Q: What does ML-r²SCAN give for Sc6Os6Ga16Ru (Fm-3m)?
A: The compression modulus is 146 GPa.

Task: estimate the ML-GW (G₀W₀@r2SCAN) result for Ga12Ge4CN12O3 (Pmn21).
Answer: estimated band-gap energy 2.65 eV

Task: estimate the ML-r²SCAN result for a chromium monoboride contact on germanium (100).
Answer: specific interfacial energy 2.07 J m⁻²

Task: estimate the ML-r2SCAN with HSE06 band edges result for Te on Sb's site in Hf2Pd2AlSb (I-42d) (in the growth that favours it most) (remark: further charges may be stable).
Answer: E_form (EF at midgap) 0.58 eV